Estimated by a model fitted to DFT

[ML-predicted r2SCAN+rVV10] NiAl (110) on top of ZnSiAs₂ (110) (remark: this method failed a lab check: work of separation): interfacial work of separation = 1.47 J/m2
[ML-predicted r2SCAN+rVV10] BiOI (001) on top of hexagonal Si₃N₄ (10-10): interfacial work of separation = 0.44 J/m2
[ML-predicted r2SCAN+rVV10] SrIn₂P₂ (0001) on top of KTbS₂ (0001): interfacial work of separation = 0.36 J/m2
[ML-predicted r2SCAN+rVV10] Hf₂Ge (211) on top of MgB₂ (0001): interfacial work of separation = 5.32 J/m2
[ML-predicted r2SCAN+rVV10] WTe₂ (001) on top of RbSmS₂ (10-14) (remark: this method failed a lab check: work of separation): interfacial work of separation = 0.29 J/m2
[ML-predicted r2SCAN+rVV10] Ru₂Si (001) on top of LaCuO₃ (01-12): interfacial work of separation = 4.05 J/m2
[ML-predicted r2SCAN+rVV10] Y₂MoO₆ (100) on top of rhombohedral Ga₂O₃ (10-11): interfacial work of separation = 1.37 J/m2
[ML-predicted r2SCAN+rVV10] Co₂MnGa (111) on top of Pt (110): interfacial work of separation = 5.3 J/m2